According to ML-HSE06 + SOC, the In0.8125Al0.1875As0.1875P0.8125–In0.1875Al0.0625Ga0.75As heterointerface on InP(001) (remark: this method failed a lab check) has a band offset VBM(In0.8125Al0.1875As0.1875P0.8125) − VBM(In0.1875Al0.0625Ga0.75As) of -0.50 eV.
At the ML-HSE06 + SOC level, the InSb–GaSb heterointerface on InAs0.4375P0.5625(001) (remark: this method failed a lab check) shows a band offset VBM(InSb) − VBM(GaSb) of 0.32 eV.